Values estimated by a neural network for known or invented materials (not calculations):

crystal	method	remark	E-modulus [GPa]
amorphous Si45Hf37Ge11Zr7 oxide	ML-r2SCAN+rVV10	a learned potential made the glass	84
amorphous Hf70Sc19Al11 oxide	ML-r2SCAN+rVV10	a learned potential made the glass	149
amorphous Te29Ge40Se31	ML-r2SCAN+rVV10	a learned potential made the glass	23.8
amorphous Ge18Se71Te11	ML-r2SCAN+rVV10	a learned potential made the glass	13.7
a-Al0.56Hf0.44OxNy (N/(N+O) = 0.4)	ML-r2SCAN+rVV10	a learned potential made the glass	170
amorphous Co80Ba8Hf12	ML-r²SCAN	a learned potential made the glass; the modulus is about 15% above a fully relaxed glass's	93
a-Ta0.51In0.49O2.01	ML-r2SCAN+rVV10	a learned potential made the glass	100
a-Ga0.3Zn0.26In0.23Zr0.21O1.475	ML-r2SCAN+rVV10	a learned potential made the glass	109
amorphous Si62Al30Ca8 oxynitride with 22% N	ML-r2SCAN+rVV10	a learned potential made the glass	115
a-Hf0.92La0.08O1.96	ML-r2SCAN+rVV10	a learned potential made the glass	142
amorphous Si57Zr29W14 oxynitride with 22% N	ML-r2SCAN+rVV10	a learned potential made the glass	98
a-Ge5Sb20Te75	ML-r2SCAN+rVV10	a learned potential made the glass	20.8
a-Ba0.9Mg0.1O	ML-r2SCAN+rVV10	a learned potential made the glass	38.7
amorphous In13Ge16Sn11Se60	ML-r2SCAN+rVV10	a learned potential made the glass	24.7
a-La0.56Zr0.32Ta0.12O1.78	ML-r2SCAN+rVV10	a learned potential made the glass	96
a-Ta0.73La0.22Si0.05O2.255	ML-r2SCAN+rVV10	a learned potential made the glass	85